Estimated by a model fitted to DFT

Fm-3m NdSe(100) on Fm-3m SrCl2(111) / estimated r²SCAN+rVV10 (remark: this method failed a lab check: work of separation) / work of separation per unit area: 0.44 J/m^2
MnPt (001)/Pd₃Te₂ (010) / estimated r²SCAN+rVV10 / work of separation per unit area: 3.12 J/m^2
CoAl (110) on top of N-ended Ti₃AlN (001) (antiperovskite structure) / estimated r²SCAN+rVV10 (remark: this method has passed no lab check, and failed one on pairs that react) / interface separation energy: 3.16 J/m^2
ZrSiSe (001)/MgNb₂O₆ (110) / estimated r²SCAN+rVV10 (remark: this method failed a lab check: work of separation) / work of separation per unit area: 0.37 J/m^2
Ni₂Ge (100)/CaF₂ (110) / estimated r²SCAN+rVV10 (remark: this method failed a lab check: work of separation) / work of separation per unit area: 0.72 J/m^2
Ti₃AlN (110)/PdGe (111) / estimated r²SCAN+rVV10 / work of separation per unit area: 4.11 J/m^2
Ru (0001) on top of N-ended Ti₃AlN (111) (antiperovskite structure) / estimated r²SCAN+rVV10 (remark: this method has passed no lab check, and failed one on pairs that react) / interface separation energy: 4.51 J/m^2
Ho (10-10)/LaCu₂ (10-11) / estimated r²SCAN+rVV10 / work of separation per unit area: 2.39 J/m^2
Cmcm YGe(001) on Pnma SrHfO3(001) / estimated r²SCAN+rVV10 (remark: this method failed a lab check: work of separation) / work of separation per unit area: 1.45 J/m^2
Pd (100)/HfIr₃ (100) / estimated r²SCAN+rVV10 / work of separation per unit area: 5.94 J/m^2
Pnma Ir2Si(010) on Ama2 Sr2GeSe4(010) / estimated r²SCAN+rVV10 (remark: this method failed a lab check: work of separation) / work of separation per unit area: 1.08 J/m^2
TiB₂ (10-11)/SrSn₂As₂ (0001) / estimated r²SCAN+rVV10 / work of separation per unit area: 1.09 J/m^2
Nb₅B₆ (010)/AuSn (10-11) / estimated r²SCAN+rVV10 / work of separation per unit area: 3.25 J/m^2
Ir₂P (111)/Ti₃SiC₂ (0001) / estimated r²SCAN+rVV10 / work of separation per unit area: 5.33 J/m^2
Y₅Ge₃ (0001)/Os (0001) / estimated r²SCAN+rVV10 / work of separation per unit area: 3.32 J/m^2
P63/mmc Pt2Si3(0001) on F-43m ZnSe(111)B / estimated r²SCAN+rVV10 (remark: this method failed a lab check: work of separation) / work of separation per unit area: 1.57 J/m^2